Output of a DFT surrogate for known or invented materials (not calculations):

| crystal | symmetry | functional | remark | result |
|---|---|---|---|---|
| Ta4TiPWC | P4/nmm | ML-DFT-r2SCAN | - | phonon-limited resistivity at 300 K 34.7 μΩ cm |
| Y6Ta6Mn3Te4S17 | Cmcm | ML-r2SCAN+rVV10 | - | plasma frequency 1.06 eV |
| Al3Sb2AsSe12 | I222 | ML-DFT-HSE06 | - | predicted band gap 1.60 eV |
| NH4LuP2O7 | P2_1/c | ML-DFT-r2SCAN | - | bulk modulus 54 GPa |
| Al0.5625Ga0.4375As0.625P0.0625Sb0.3125/Hg0.125Mg0.875S0.125Se0.875, coherently strained to (110)-oriented Hg0.4375Cd0.5625S | - | ML-HSE06+SOC | this method failed a lab check | hole barrier from the first layer into the second 1.72 eV |
| C20H20N4 | P-1 | ML-r2SCAN+rVV10 | - | shear modulus 5.5 GPa |
| Cr4TaZr | F-43m | ML-DFT-r2SCAN | - | energy of formation 0.13 eV/atom |
| V2MgK2O7 | P-42_1m | ML-r2SCANh | - | static permittivity 6.39 |